Estimates for ideal, clean interfaces

Pnma SrZrO3(001) on Pa-3 PtP2(110); ML-predicted r²SCAN+rVV10; interface separation energy: 1.4 J m-2
cubic BaF2(110)/cubic ScPdSb(110); ML-predicted r²SCAN+rVV10; interface separation energy: 1.1 J m-2
hexagonal Ta2AlC(0001)/bcc Na(110); ML-predicted r²SCAN+rVV10; interface separation energy: 1.7 J m-2
tetragonal NbAs(001)/A15 Nb3Au(100); ML-predicted r²SCAN+rVV10; interface separation energy: 4.3 J m-2
NaTl-type LiGa(100)/β′-TaRu(101); ML-predicted r²SCAN+rVV10; interface separation energy: 2.8 J m-2
CuZn(110) on BaO(110) (rock salt structure); ML-predicted r²SCAN+rVV10 (remark: this method failed a lab check: a work of adhesion's change between two substrates); work of interfacial separation per unit area: 1.4 J m-2
Pnnm FeP2(010) on I-42d SiO2(101); ML-predicted r²SCAN+rVV10; interface separation energy: 1.7 J m-2
I4/mcm Ba3SiO5(110) on P63mc ZnO(11-20); ML-predicted r²SCAN+rVV10; interface separation energy: 1.6 J m-2